Estimated by a model fitted to DFT

Within ML-predicted r2SCAN, W(i) diffusion in SiC in P6_3mc, no. 186 (4H, q = +2) is found to have a migration barrier of 2.36 eV.
C on Hf's site next to interstitial Co in monoclinic HfO2 in P21/c was studied in ML-predicted HSE06 (remark: shallow levels aren't counted), where its transition level below conduction band (-3/-4) equals 0.53 eV.
Pd on C's site next to Sn on C's site in C in Fd-3m was studied in estimated HSE06, where its binding energy (positive if they attract) (Pd_C(-1) + Sn_C(0) → Pd_C–Sn_C(-1)) equals 0.66 eV.
The Cu(i)–V(O) pair in rutile TiO2 was studied in ML-estimated HSE06 (remark: shallow levels aren't counted), where its transition level above valence band (+3/+1) equals 2.86 eV.
Within ML-estimated HSE06, O on Al's site next to interstitial O in α-Al2O3 in R-3c (remark: shallow levels aren't counted) is found to have a transition level above valence band (+2/+1) of 1.11 eV.
The Si(O)–F(O) pair in alpha-BeO was studied in surrogate HSE06 (remark: shallow levels aren't counted), where its transition level above valence band (-1/-3) equals 8.6 eV.
Within ML-predicted HSE06, Sb on Y's site next to interstitial Be in cubic Y2O3 in Ia-3 is found to have a binding energy (positive if they attract) (Fermi level at mid-gap) of -0.08 eV.
The K(i)–Cu(i) pair in α-quartz SiO2 was studied in ML-estimated HSE06, where its binding energy (positive if they attract) (between neutral defects) equals 4.17 eV.
The Si(O)–Ba(Zr) pair in baddeleyite (ZrO2) was studied in ML-predicted HSE06, where its binding energy (positive if they attract) (between neutral defects) equals 4.71 eV.
Interstitial Mn next to interstitial N in diamond cubic Si in Fd-3m was studied in estimated HSE06, where its binding energy (positive if they attract) (Mn_i(+1) + N_i(0) → Mn_i–N_i(+1)) equals 2.12 eV.